Estimates, from a fitted model

Columns: ML-estimated point of fusion [kelvins]; ML-estimated Debye temperature [kelvin]; ML-estimated bulk modulus K [GPa]; ML-estimated elastic modulus E [GPa]
Sc4C3S12 is 1108 290 31 43.9
SrPd3 intermetallic is 1579 248 100 108
KAlCdSe3 is 1118 186 25 32.8
B2Ni5 is 1394 480 240 235
AuI3 (gold iodide) is 504 104 13 18.5
SrZn3F8 (strontium zinc fluoride) is 1200 341 72 69
cubic Ba0.8Sr0.2F2 (barium strontium fluoride) (Fm-3m, No. 225) is 1539 295 60 69
OsSe is 1691 240 90 117
BaFe2F8 (barium iron fluoride) is 988 324 45 65
AgInI2Se6 is 708 150 21 27.1
Mn2.76Ni1.24 intermetallic is 1393 411 100 169
TmRhO3 (thulium rhodium oxide) is 2044 419 200 218
Cs3TbI6 is 992 98.1 10 13.1
LaZr5.6Pr0.6 is 1510 222 68 76
Cs2RuI6 is 726 94.8 12 13.9
Ag2CdSnS4 (silver cadmium tin sulfide) is 1163 204 51 41.3